NbPtSi/AlP(001) stack by ML-r2SCAN with HSE06 band edges (remark: this method failed a lab check) => φBn 0.8 eV
TiIr on O-terminated diamond(001) by ML-r2SCAN with HSE06 band edges (remark: this method failed a lab check) => φBn 3.2 eV
ZrAs/GaN(0001) stack by ML-r2SCAN with HSE06 band edges (remark: this method failed a lab check) => φBn 0.8 eV
Sc2Pt/SiGe(001) stack by ML-r2SCAN with HSE06 band edges (remark: this method failed a lab check) => φBn 0.3 eV
Ti3Ga/4H-SiC(000-1) stack by ML-r2SCAN with HSE06 band edges (remark: this method failed a lab check) => φBn 0.7 eV
TaPd2 on Ga2AsP(001) by ML-r2SCAN with HSE06 band edges (remark: this method failed a lab check) => φBn 1.1 eV
TiSe/4H-SiC(000-1) stack by ML-r2SCAN with HSE06 band edges (remark: this method failed a lab check) => φBn 1.5 eV
YNi3/Si(111) stack by ML-r2SCAN with HSE06 band edges (remark: this method failed a lab check) => φBn 0.4 eV